Surrogate-model predictions

With estimated r2SCAN+rVV10, we obtain for Pm-3m ScRh3(111) on Pnma ScAlO3(100) (remark: this method failed a lab check: work of separation) a W_sep of 1.98 J/m^2.
Calculations on molybdenum disulfide (0001) [R3m] covered by molybdenum disilicide (110) [I4/mmm] with estimated r2SCAN+rVV10 (remark: this method failed a lab check: work of separation) yield a W_sep of 0.72 J/m^2.
With estimated r2SCAN+rVV10, we obtain for LuNiSb(110) [F-43m] covered by SrMg₂As₂(10-11) [P-3m1] a W_sep of 0.99 J/m^2.
Calculations on calcium titanate (100) [Pnma] covered by potassium tantalate (110) [Pm-3m] with estimated r2SCAN+rVV10 yield a W_sep of 2.66 J/m^2.
Calculations on P42/mnm V8N(100) on Fm-3m Cs2ZrCl6(110) with estimated r2SCAN+rVV10 (remark: this method failed a lab check: work of separation) yield a W_sep of 0.85 J/m^2.
With estimated r2SCAN+rVV10, we obtain for germanium(100) [Fd-3m] covered by rubidium calcium fluoride (100) [Pm-3m] a W_sep of 0.44 J/m^2.
With estimated r2SCAN+rVV10, we obtain for cadmium fluoride (111) [Fm-3m] covered by Y₄C₅(110) [Pbam] (remark: this method failed a lab check: work of separation) a W_sep of 2.03 J/m^2.
Calculations on Fm-3m Rh(100) on I41/amd BaCu2O2(100) with estimated r2SCAN+rVV10 (remark: this method failed a lab check: work of separation) yield a W_sep of 1.81 J/m^2.